Every entry in this file is a machine-learned estimate of what the listed functional would return, not a calculated or measured result. Some random noise has been added.

For the Pb(111)-on-Ti-ended Ti5Si3(10-11) (Mn5Si3 structure) interface carrying 7.4e14 atoms/cm² of N (remark: this method has passed no lab check, and failed one on pairs that react), the relaxed separation work expected from estimated r2SCAN+rVV10 is 1.09 J/m².
Property: separation energy per unit area (after relaxation, impurity kept on the side that minimizes the energy); system: the TiN(001)/α-MoB-type MoB(112) stack with 5.2 atoms of F per square nanometre between the layers (remark: this method has passed no lab check, and failed one on pairs that react); estimated r2SCAN+rVV10 value: 1.0 J/m2.
With estimated r2SCAN, the segregation energy (best interface site versus semiconductor bulk, negative values favour pile-up) for the amorphous Hf0.7Al0.3O1.59N0.18/SiGe(001) interface with an extra Al atom between lattice sites (remark: an idealized interface; a learned potential made the glass) is about -3.51 eV.
The short answer is that the estimated HSE06 defect-defect binding energy for Cu at an interstitial site and one W atom in place of a host Ge atom in adjacent positions in the SiGe, ordered as zinc blende (the real alloy is random) lattice (remark: all defects neutral) is about 2.6 eV.
As for Al substituting for W and the Hf_W substitutional defect side by side in monolayer WSe2, the complex binding energy (sum of the two neutral formation energies minus that of the neutral pair) with estimated HSE06 comes out at 1.2 eV.
Modelling the Na_W substitutional defect as a nearest neighbour of Cl on the Se sublattice in bulk 2H-WSe2 with estimated HSE06, one finds that the pair binding strength (energy by which the neutral pair lies below its separate neutral constituents) is 1.83 eV.
In the estimated r2SCAN description of a substitutional Sn atom at the interface between NiGe and Si(110) (remark: an idealized interface), the best-site segregation energy (interface minus semiconductor interior) is -0.1 eV.
For the defect-pair binding energy for a defect pair in rhombohedral LaAlO3 with Bi at a site normally held by La next to a single N interstitial (remark: all defects neutral), the estimated HSE06 value is about 3.89 eV.
Going by estimated HSE06, the neutral binding energy (referenced to the two isolated neutral defects, positive if pairing is favoured) for an extra Ag atom between lattice sites immediately neighbouring a single Nb interstitial in ZrSiO4 should be 0.08 eV.
Within estimated r2SCAN, the interfacial work of separation for Bi(0001) bonded to V-ended aluminium diboride-type VB2(0001) with B impurities at 4.1e14 cm⁻² in between (remark: not checked against measurements) comes to about 1.80 J/m².
Our estimated r2SCAN estimate of the dopant segregation energy (positive if the dopant prefers the semiconductor interior to every interface site) for the Pd interstitial at the interface that Si(001) forms with amorphous Zr0.9Y0.1O1.95 (remark: an idealized interface; a learned potential made the glass) is -0.42 eV.
Turning to a complex of a substitutional S atom and Ta at a site normally held by Ge at nearest-neighbour separation in germanium, the estimated HSE06 neutral-pair binding energy amounts to about 1.6 eV.
Going by estimated r2SCAN+rVV10, the work of separation for an overlayer of Ti(0001) on ScN(001) (rock salt structure) with N impurities at 4.0e14 cm⁻² at the buried interface (remark: this method failed its lab check) should be 2.9 J/m².
The value we adopt for the estimated r2SCAN interface segregation energy (referenced to the dopant inside the semiconductor, negative if the best interface site attracts it) of alpha-FeSi2 on SiGe(001) with an extra Na atom between lattice sites at the interface (remark: an idealized interface) is -2.15 eV.
For a system consisting of interstitial F in the interfacial region of Cr3Ga (relaxed from COD 1524415)/Si(001) (remark: an idealized interface), the estimated r2SCAN best-site segregation energy (interface minus semiconductor interior) is -2.00 eV.
The predicted segregation energy per dopant atom for Ta2Ni (relaxed from COD 1524530) on Si(111) with Ge substituting for Si at the interface (remark: an idealized interface), using estimated r2SCAN, is -0.04 eV.
When interstitial Nb attached to the vacancy-dopant cluster Ge3V in silicon is treated with estimated HSE06, the neutral-interstitial binding energy is 2.6 eV.
Entry for the nearest-neighbour pair of the La_Te substitutional defect and substitutional C on the Mo site in monolayer MoTe2: estimated HSE06 binding energy (separated minus paired, all defects neutral) = about 2.49 eV.
